Estimates, from a fitted model

# ML-estimated stiffness coefficient C13 [GPa]; ML-estimated fusion temperature [K]
Mo<sub>5</sub>B<sub>3</sub> (I4/mcm, No. 140) is 206 2668
Hf<sub>1.92</sub>Ti<sub>0.08</sub>Be<sub>17</sub> is 39.4 2090
Al<sub>0.54</sub>Sc<sub>0.46</sub>N is 126 2386
BaB<sub>2</sub>Pd<sub>2</sub> is 45.1 1624
ZrOs<sub>2</sub>Sn<sub>2</sub> is 128 2007
Hf<sub>2</sub>N (dihafnium nitride) is 112 2890
Na<sub>0.85</sub>Ag<sub>0.15</sub>Sb<sub>3</sub>F<sub>10</sub> (P6<sub>3</sub>, No. 173) is 15.6 613